Machine-learning estimates, not calculations

Vanadium migration by the interstitial mechanism in ZnO in P63mc (wurtzite, charge +1) was studied in estimated DFT-r2SCAN, where its migration barrier equals 1.13 eV.
Within ML-estimated DFT-HSE06, a vacancy–Mn defect pair (VO–MnAl) in sapphire (Al₂O₃) (remark: shallow levels aren't counted) is found to have a transition level above valence band (+2/+1) of 2.33 eV.
Sb interstitial migration in bixbyite Sc₂O₃ (charge state +1) was studied in ML-DFT-r2SCAN, where its migration barrier equals 1.28 eV.
Within surrogate DFT-HSE06, a Sr–Cd defect pair (SrSi–CdSi) in α-quartz SiO₂ is found to have a binding energy (positive if they attract) (Cd_Si(-1) + Sr_Si(-1) → Cd_Si–Sr_Si(-2)) of 1 eV.
Within surrogate DFT-HSE06, a Mn–F defect pair (Mnᵢ–Fᵢ) in bixbyite In₂O₃ is found to have a binding energy (positive if they attract) (F_i(-1) + Mn_i(+3) → F_i–Mn_i(+2)) of 1.33 eV.
Within surrogate DFT-HSE06, a C–Hf defect pair (Cᵢ–Hf_Zr) in monoclinic ZrO₂ in P2₁/c is found to have a binding energy (positive if they attract) (between neutral defects) of 0.06 eV.
Within ML-predicted DFT-HSE06, a K–W defect pair (Kᵢ–W_Hf) in monoclinic HfO₂ (remark: shallow levels aren't counted) is found to have a transition level below conduction band (+1/0) of 1.19 eV.
C-vacancy-assisted migration of C-site Hf in 4H-SiC (charge state +4) was studied in estimated DFT-r2SCAN, where its migration barrier equals 4.87 eV.
Within ML-predicted DFT-r2SCAN, Mn migration by the interstitial mechanism in InGaZnO4 in P2/m (ordered crystalline, charge +1) is found to have a migration barrier of 0.52 eV.
Within ML-DFT-HSE06, Ti migration by the interstitial mechanism in HfSiO4 in I41/amd (zircon-type, charge +3) is found to have a migration barrier of 0.68 eV.
Vanadium at an interstitial site paired with Ti on the Si site in beta-Si₃N₄ in P6₃/m was studied in surrogate DFT-HSE06, where its binding energy (positive if they attract) (Ti_Si(0) + vanadium_i(+1) → Ti_Si–vanadium_i(+1)) equals 0.92 eV.
Within ML-predicted DFT-HSE06, a vacancy–Lu defect pair (VGe–LuGe) in rutile GeO₂ in P4₂/mnm is found to have a binding energy (positive if they attract) (between neutral defects) of 1.96 eV.
A Be–Sn defect pair (Beᵢ–Sn_Ga) in GaN was studied in ML-DFT-HSE06 (remark: shallow levels aren't counted), where its transition level above valence band (+3/+1) equals 2.64 eV.
A Na–Na defect pair (NaZn–NaZn) in ZnSe was studied in ML-estimated DFT-HSE06, where its binding energy (positive if they attract) (Fermi level at the conduction band's bottom) equals -0.41 eV.
A Mo–C defect pair (MoB–CB) in h-BN was studied in ML-estimated DFT-HSE06, where its binding energy (positive if they attract) (between neutral defects) equals 1.02 eV.
Within ML-predicted DFT-HSE06, a N–vacancy defect pair (Nᵢ–v_Ge) in Ge is found to have a binding energy (positive if they attract) (Fermi level at the conduction band's bottom) of 1.57 eV.
A vacancy–Ge defect pair (VGa–GeGa) in GaSb was studied in surrogate DFT-HSE06, where its binding energy (positive if they attract) (Ge_Ga(+1) + v_Ga(-1) → Ge_Ga–v_Ga(0)) equals 0.34 eV.
Within ML-predicted DFT-r2SCAN, Au-vacancy-assisted migration of Au-site Pt in Au is found to have a migration barrier of 1.09 eV.
Within ML-estimated DFT-HSE06, a Sn–B defect pair (SnIn–BIn) in InP is found to have a binding energy (positive if they attract) (between neutral defects) of -0.03 eV.
Within ML-estimated DFT-HSE06, a Cu–Al defect pair (Cuᵢ–Al_Sn) in tetragonal rutile SnO₂ is found to have a binding energy (positive if they attract) (Al_Sn(0) + Cu_i(+2) → Al_Sn–Cu_i(+2)) of 1.42 eV.
A N–Ga defect pair (NS–GaMo) in molybdenite (MoS₂) in P6₃/mmc was studied in estimated DFT-HSE06, where its binding energy (positive if they attract) (between neutral defects) equals 0.35 eV.
Within surrogate DFT-r2SCAN, B interstitial migration in GaP (charge state +3) is found to have a migration barrier of 1.18 eV.
Within ML-predicted DFT-r2SCAN, Si-vacancy-assisted migration of Si-site Ta in Si (charge state 0) is found to have a migration barrier of 2.2 eV.
Within ML-DFT-HSE06, a Li–Mo defect pair (Liᵢ–Mo_Ga) in β-Ga₂O₃ in C2/m is found to have a binding energy (positive if they attract) (Mo_Ga(+2) + Li_i(+1) → Mo_Ga–Li_i(+3)) of -0.71 eV.